Formula & Theory & Remark & Mass density [g/cm³] \\
\hline
a-Si0.65Te0.35O2 & ML-r2SCAN+rVV10 & a learned potential made the glass & 3.55 \\
amorphous Sn56S25Mg13Zn6 oxide & ML-r2SCAN+rVV10 & a learned potential made the glass & 5.12 \\
a-Zn0.69Sr0.27In0.04O1.02 & ML-r2SCAN+rVV10 & a learned potential made the glass & 5.27 \\
a-Si0.73Al0.23La0.04O1.865 & ML-r2SCAN+rVV10 & a learned potential made the glass & 2.53 \\
a-Zr0.54W0.32In0.14O2.25 & ML-r2SCAN+rVV10 & a learned potential made the glass & 5.94 \\
amorphous Ti78Nb16Ba6 oxide & ML-r2SCAN+rVV10 & a learned potential made the glass & 4.22 \\
amorphous silicon magnesium phosphorus yttrium oxynitride (Mg/(Si+Mg+P+Y) = 0.19, P/(Si+Mg+P+Y) = 0.11, Y/(Si+Mg+P+Y) = 0.1, N/(N+O) = 0.18) & ML-r2SCAN+rVV10 & a learned potential made the glass & 2.96 \\
amorphous Si45Cr25Ti16Hf14 oxide & ML-r2SCAN+rVV10 & a learned potential made the glass & 3.85 \\
amorphous zinc yttrium oxynitride (Y/(Zn+Y) = 0.32, N/(N+O) = 0.28) & ML-r2SCAN+rVV10 & a learned potential made the glass & 5.39 \\
Ni0.59Sr0.28Cu0.13 metallic glass & ML-r2SCAN & a learned potential made the glass & 5.91 \\
amorphous Ca72Zr19Fe9 & ML-r2SCAN & a learned potential made the glass & 2.30 \\
a-Hf0.84Sc0.09Si0.07O1.96 & ML-r2SCAN+rVV10 & a learned potential made the glass & 8.60 \\
a-Si0.39Hf0.32In0.29O1.855 & ML-r2SCAN+rVV10 & a learned potential made the glass & 5.83 \\
Fe0.39Co0.24Hf0.12B0.25 metallic glass & ML-r2SCAN & a learned potential made the glass & 9.07 \\
amorphous Ca66Ta15Sn19 & ML-r2SCAN & a learned potential made the glass & 3.33 \\
amorphous La57Nb25Co18 oxide & ML-r2SCAN+rVV10 & a learned potential made the glass & 5.83 \\
amorphous zirconium strontium sodium lanthanum oxynitride (Sr/(Zr+Sr+Na+La) = 0.12, Na/(Zr+Sr+Na+La) = 0.12, La/(Zr+Sr+Na+La) = 0.05, N/(N+O) = 0.5) & ML-r2SCAN+rVV10 & a learned potential made the glass & 5.14 \\
Mo0.69Ni0.15P0.16 metallic glass & ML-r2SCAN & a learned potential made the glass & 9.18 \\
a-Ti0.72Hf0.28O2 & ML-r2SCAN+rVV10 & a learned potential made the glass & 5.61 \\
a-Ti0.45As0.18Se0.24S0.13 & ML-r2SCAN+rVV10 & a learned potential made the glass & 4.61 \\
amorphous silicon aluminum oxynitride (Al/(Si+Al) = 0.17, N/(N+O) = 0.66) & ML-r2SCAN+rVV10 & a learned potential made the glass & 2.92 \\
glassy 72.4Al2O3-27.6BaO (mol%) & ML-r2SCAN+rVV10 & a learned potential made the glass & 3.55 \\
amorphous As36Ge64 & ML-r2SCAN+rVV10 & a learned potential made the glass & 5.18 \\
a-Ge0.34Te0.35Se0.31 & ML-r2SCAN+rVV10 & a learned potential made the glass & 4.89 \\